Estimates from a network trained on simulations for materials that may not exist.

- NaCu4AsSe [R3m]: ML-HSE06+D3 estimated band gap 0.12 eV
- Mg2HgS3 [P-4m2]: ML-HSE06 estimated band gap 2.41 eV
- Ba2InF8 [P-1]: ML-HSE06 estimated band gap 2.34 eV
- Ca15Y3Fe3O10F5 [Cm]: ML-HSE06 estimated band gap 0.60 eV
- MgCu3As2 [P-3m1]: ML-HSE06 estimated band gap 0.00 eV
- Sb3Te2S [P-3m1]: ML-HSE06 with spin-orbit coupling estimated band gap 0.00 eV
- MnSc2TiO6 [P21/c]: ML-HSE06 estimated band gap 3.16 eV
- Ag2SiS3 [P-43n]: ML-HSE06 estimated band gap 2.40 eV
- KSr3Pb3Cl13 [R3]: ML-G0W0 with spin-orbit coupling estimated band gap 5.86 eV
- ZnGa3Sn6Sb4Pb2 [Pm]: ML-HSE06 estimated band gap 0.00 eV
- H32C25SN10O5 [P1]: ML-HSE06 estimated band gap 3.43 eV
- AlCl3·6H2O [R-3c]: ML-HSE06 estimated band gap 6.79 eV
- TlBeCrS3 [Cmcm]: ML-HSE06 estimated band gap 1.71 eV
- Cd2H10CrN2O4 [P-1]: ML-HSE06 estimated band gap 2.82 eV
- Ac8Er4Ir9 [I-43d]: ML-HSE06 (remark: 4f levels left out) estimated band gap 0.00 eV
- Li3LaI6 [C2/m]: ML-HSE06 estimated band gap 4.03 eV
- Mg4SiBiSbTe6 [P312]: ML-HSE06 estimated band gap 1.00 eV
- LiBa2GaS4 [P21/m]: ML-HSE06+D3 estimated band gap 3.01 eV
- Sr2Fe(PO4)2·4H2O [P-1]: ML-HSE06 estimated band gap 4.34 eV
- Zn12Cd3Te5O10 [Amm2]: ML-G0W0 with spin-orbit coupling estimated band gap 1.25 eV
- BaSr4MgSiTe4 [P4/nmm]: ML-HSE06 estimated band gap 0.33 eV
- BeScAlSnO6 [Pna21]: ML-HSE06 estimated band gap 5.42 eV
- Sr5Ca2ZnCo2O10 [C2/m]: ML-GW (G0W0@HSE06) estimated band gap 4.01 eV
- K3BiAs4 [P-1]: ML-G0W0 with spin-orbit coupling estimated band gap 1.46 eV
- CaAs2 [Pc]: ML-DD-r²SCANH with spin-orbit coupling estimated band gap 0.86 eV
- Lu2NiO4 [Pbca]: ML-HSE06 estimated band gap 4.42 eV
- FeMn7N16 [Amm2]: ML-HSE06 estimated band gap 0.00 eV
- Y3InTe6 [Cmc21]: ML-HSE06 estimated band gap 1.41 eV
- MgSnNP [Cc]: an ML model of an optimally tuned hybrid with spin-orbit coupling estimated band gap 2.03 eV
- Sc2SnTe [I41/amd]: ML-HSE06 estimated band gap 0.00 eV
- Ba3BiS6 [C2/c]: ML-HSE06 estimated band gap 1.09 eV
- PdB3 [P63mc]: ML-HSE06 estimated band gap 0.00 eV